The (110) face of Li₂MgGeO₄ (Pmn2₁) (from the bulk band edges) was studied in ML-r²SCAN, where its ionization potential equals 6.31 eV.
Within ML-r²SCAN, the (110) surface of PbRhF5 (C2/c) (from the bulk band edges) is found to have an ionization potential of 6.43 eV.
Within ML-r2SCAN+rVV10, the (101̄1) face of CaAgSnSbO₆ (R3̄) (from the bulk band edges) is found to have an ionization potential of 6.03 eV.
Within ML-r2SCAN+rVV10, the (112̄0) face of Rb₄CdI₆ (R3̄c) (from the bulk band edges) is found to have an ionization potential of 5.39 eV.
Within ML-HSE, the (310) face of BaB₂O₄ (I422) (from the bulk band edges) is found to have an ionization potential of 7.13 eV.
Within ML-HSE, the (101̄0) face of Na₆CoSe₄ (P6₃mc) (from the bulk band edges) is found to have an ionization potential of 4.05 eV.
The (01-15) surface of Ra3V2O8 (R-3m) (from the bulk band edges) was studied in ML-HSE, where its ionization potential equals 7.23 eV.
The (100) face of ScCuO₃ (C2/m) (from the bulk band edges) was studied in ML-HSE, where its ionization potential equals 7.32 eV.